Read every value below as a machine-learned estimate of what the stated method would give, not as a calculation or measurement. Some random noise has been added.

The ML-predicted r2SCAN meta-GGA number for the film-substrate work of separation (including relaxation, with the impurity remaining on the surface where it is more stable) of Sn(100) in contact with molybdenum disilicide-type WSi2(001) across an interface containing 7.8 O atoms per square nanometre (remark: not checked against measurements) is 0.86 J m-2.
For the Tl(0001)/aluminium diboride-type MgB2(10-11) stack with 0.88 ML of Si between the layers (remark: this method has passed no lab check, and failed one on pairs that react), the ML-predicted r²SCAN+rVV10 relaxed separation work (lower of the values for leaving the impurity on the film or on the substrate) is 1.1 J m-2.
Evaluating the separation energy per unit area (after relaxation, impurity kept on the side that minimizes the energy) for B-type pentoxide-type Nb2O5(111) coated with Pd(111), with 0.33 ML of N at the boundary (remark: this method failed a lab check: a work of adhesion's change between two substrates) with ML-predicted r²SCAN+rVV10 gives about 0.6 J m-2.
In the case of the Sb(0001)/ζ-Fe2N-type W2C(111) interface with S at 8.2 atoms per nm² (remark: this method has passed no lab check, and failed one on pairs that react), the relaxed work of separation (cost per unit area of detaching the film, with the impurity on the more favourable face) from ML-predicted r²SCAN+rVV10 is 0.4 J m-2.
With ML-predicted r2SCAN meta-GGA, the work of separation (relaxed separated slabs minus the joined interface, per unit area, with the impurity on its preferred side) for an interface holding N at an areal density of 2.0 nm^-2 between V(110) and rhombohedral oxyfluoride-type YOF(0001) (remark: not checked against measurements) is 0.87 J m-2.
If you need the separation energy per unit area (after relaxation, impurity kept on the side that minimizes the energy) for TiO2(110) (rutile type) coated with Cu(111), with S at a coverage of 0.21 ML at the boundary (remark: not checked against measurements), ML-predicted r2SCAN meta-GGA gives about 0.2 J m-2.
The short answer is that the ML-predicted r²SCAN+rVV10 relaxed film-substrate work of separation for the Pt(001)/ZrO2(001) (tetragonal zirconia type) stack with 1.4e15 B atoms per square centimetre between the layers (remark: this method failed a lab check: a work of adhesion's change between two substrates) is about 1.84 J m-2.
The ML-predicted r2SCAN meta-GGA data give the separation energy per unit area (after relaxation, impurity kept on the side that minimizes the energy) for the interface between Pt(111) and delafossite-type PdCoO2(01-12) containing F at 0.13 monolayer coverage (remark: not checked against measurements) as about 1.2 J m-2.
With the ML-predicted r2SCAN meta-GGA functional, the relaxed work of separation (cost per unit area of detaching the film, with the impurity on the more favourable face) for the Ag(111)/B-ended aluminium diboride-type HfB2(0001) boundary decorated with 5.0 atoms/nm² of H (remark: not checked against measurements) works out to about 1.26 J m-2.
The short answer is that the ML-predicted r²SCAN+rVV10 work of adhesion (energy per area to part the interface into relaxed surfaces, leaving the impurity where the energy is lower) for the Zn(0001)-on-β-YF3-type YF3(010) interface carrying 10.8 atoms/nm² of Si (remark: this method failed a lab check: a work of adhesion's change between two substrates) is 0.47 J m-2.
The value we adopt for the ML-predicted r2SCAN meta-GGA relaxed work of separation (cost per unit area of detaching the film, with the impurity on the more favourable face) of Ag(001) deposited over a sheet density of 9.1e14 C atoms per cm² on tugarinovite-type MoO2(100) (remark: not checked against measurements) is 0.53 J m-2.
The ML-predicted r2SCAN meta-GGA work of separation for the In(101)/paratellurite-type TeO2(101) interface after the addition of 9.3 B atoms per square nanometre (remark: not checked against measurements) is 0.2 J m-2.
With ML-predicted r²SCAN+rVV10, the relaxed work of separation (cost per unit area of detaching the film, with the impurity on the more favourable face) for the Ni(111)/rhombohedral trifluoride-type AlF3(11-20) interface after the addition of 1.2e15 B atoms per square centimetre (remark: this method failed a lab check: a work of adhesion's change between two substrates) is 0.4 J m-2.
System: CuAu(101) on cuprite-type Cu2O(111) with 7.5 H atoms per square nanometre trapped beneath the film (remark: not checked against measurements); functional: ML-predicted r2SCAN meta-GGA; relaxed work of separation (impurity left on the energetically preferred surface): about 0.8 J m-2.
The relaxed work of separation (cost per unit area of detaching the film, with the impurity on the more favourable face) obtained with ML-predicted r2SCAN meta-GGA for an interface holding 4.3 atoms/nm² of F between Ir(111) and delafossite-type PtCoO2(01-12) (remark: not checked against measurements) is about 0.8 J m-2.
For Ru(0001) on HfO2(-111) (baddeleyite type) with 4.6 atoms/nm² of N where the two meet (remark: this method failed a lab check: a work of adhesion's change between two substrates), the ML-predicted r²SCAN+rVV10 impurity-modified work of separation is about 1.4 J m-2.
For the relaxed film-substrate work of separation for an overlayer of RuAl(110) on rock salt-type TiC(001) with 0.58 ML of H at the buried interface (remark: not checked against measurements), the ML-predicted r2SCAN meta-GGA value is 1.2 J m-2.
